Estimates from a network trained on simulations for materials that may not exist

- Bi₅O₂Tc₅ (C2/m): ML-r²SCAN bulk modulus 53 GPa
- Ta₂MnSi₃ (P6₃/mmc): ML-r²SCAN resistivity at 300 K 52 μΩ cm
- Mg₅SeTe₄ (I4/mmm), neutral V_{Se}, Se-rich growth conditions: ML-r²SCAN formation energy 4.06 eV
- Bi2OI4 (P3m1): ML-r²SCAN and HSE06 static dielectric constant 20.3
- SiO₂/HfO₂ (amorphous, oxide dipole layer with Nd/Lu = 75/25): ML-r²SCAN (remark: a learned potential made the glass; this method failed a lab check; the HfO2 is largely crystalline) threshold shift -0.497 V
- amorphous Sn64Mg18As18 oxide: ML-r²SCAN+rVV10 (remark: a learned potential made the glass) density 5.75 g/cm³
- (010) DyPtCo surface (Cmcm): ML-r²SCAN surface energy 1.51 J/m2
- amorphous Ge₄₁Se₁₉Te₄₀: ML-r²SCAN+rVV10 (remark: a learned potential made the glass) formation energy -0.01 eV/atom
- SrYAlSe4 (P4/nbm), (100) surface: ML-r²SCAN ionization potential 6.12 eV
- Ca₅Pt₂ (C2/c): ML-r²SCAN estimated band gap 0.00 eV
- Y₅GaAl₂ (I4/mcm), Al and Ga on each other's sites, charge: 0: ML-r²SCAN energy to exchange two nearby atoms 0.32 eV
- gallium arsenide/Al₀.₅₆₂₅Ga₀.₄₃₇₅P₀.₃₇₅Sb₀.₆₂₅ interface on InP(001): ML-HSE06 + SOC (remark: this method failed a lab check) hole barrier from the first layer into the second 0.02 eV
- Ca₂ZnS₂F₂ (P4̄m2): ML-HSE electronic permittivity 4.00
- TiZn2Al (P4/mmm): ML-r²SCAN plasma frequency 4.74 eV
- Hf2Zr3Mn5N10 (P63/mmc): ML-r²SCAN, quasi-harmonic to first order mean linear thermal expansion at 300 K by r2SCAN 8.2 10⁻⁶/K
- Be₃Al₃In₂B₃Rh₄O₂₁ (P2₁): ML-r²SCAN mean lattice thermal conductivity with one isotope of each element at 300 K by the Boltzmann equation in r2SCAN 11.9 W/(m K)
- Ho₂CdS₄ (Pnma): ML-r²SCAN (remark: without LO-TO splitting) highest zone-center phonon 355 cm-1
- La(OH)Cl₂ (P2₁/m): ML-r²SCAN+rVV10 hole mass 2.14 m_e
- LiMnTe₆Pd₃ (Fmm2): ML-r²SCAN+rVV10 plasma frequency 2.75 eV
- Au in Cu at 700 K: ML-r²SCAN free energy of segregation to grain boundaries -0.32 eV
- amorphous Al₀.₆₈Mg₀.₃₂OxNy (N/(N+O) = 0.34): ML-r²SCAN with HSE06's shift (remark: a learned potential made the glass; this method failed a lab check) estimated Tauc gap 4.00 eV
- (001) Rb₃TaO₄ surface (Pnma), from the bulk band edges: ML-r²SCAN ionization potential 4.57 eV
- BaSrW₂O₈ (I4̄), Baᵢ, at the chemical potential limit most favorable to the defect: ML-r²SCAN with HSE06 band edges (remark: further charges may be stable) formation energy with Fermi level in mid gap 2.49 eV
- ZnSO₃ (Pbca): ML-r²SCAN mean linear thermal expansion at 300 K 12.9 ppm/K